A fitted model's guesses for real and hypothetical materials (not simulated directly):

ML-r2SCANh run on MgBeGe2As4 [I-4] finished: ε_inf = 10
ML-r2SCAN+rVV10 with HSE06 band edges run on Ir (111)/monolayer GaTe junction (remark: this method failed a lab check) finished: Schottky barrier height for electrons = 0.8 eV
ML-r2SCAN+rVV10 run on FeGeS2 [Pnma] finished: E_f = -0.4 eV atom⁻¹
ML-r2SCAN+rVV10 with HSE06 band edges run on F-43m AlSb(111)B on I4/mmm Bi2O2Se(101), fit 2 finished: valence band offset Ev(AlSb) − Ev(Bi2O2Se) = 1.3 eV
ML-r2SCAN+rVV10 run on tetragonal CoPt (001)/tetragonal InGaAs2 (100) [zincblende (110)] (remark: this method failed a lab check) finished: work of separation W_sep = 2.5 J/m^2
ML-r2SCAN+rVV10 run on amorphous Al54Y28Hf18 oxide (remark: a learned potential made the glass) finished: E_form = -3.5 eV atom⁻¹
ML-r2SCAN run on Ba7ZnCdBi7Au8 [Cm] finished: E_f = -0.8 eV atom⁻¹
ML-r2SCAN run on GaCrTeO6 [P42nm] finished: predicted electronic band gap = 1.9 eV
ML-r2SCAN+rVV10 with HSE06 band edges run on tetragonal MgF2 (110) on a P-AuBr (001) substrate finished: valence band offset Ev(MgF2) − Ev(AuBr) = -5.5 eV
ML-r2SCAN run on a-SiO2/a-HfO2 (Be oxide layer, 3.6×10¹⁴ cations cm⁻²) (remark: a learned potential made the glass; this method failed a lab check; the HfO2 is largely crystalline) finished: threshold-voltage change (ΔVTH) = 0.05 V
ML-r2SCAN run on CaRuTeO6 [P312], at 300 K finished: lattice thermal conductivity κ_pure of isotopically pure material = 8 W m-1 K-1
an ML model of a dielectric-dependent hybrid + spin-orbit coupling run on β-Al0.25In0.25Ga1.5O3–β-Al1.25In0.5Ga0.25O3 heterointerface on β-Al0.25Ga1.75O3(010) (remark: this method failed a lab check) finished: conduction band offset Ec(β-Al1.25In0.5Ga0.25O3) − Ec(β-Al0.25In0.25Ga1.5O3) = 0.4 eV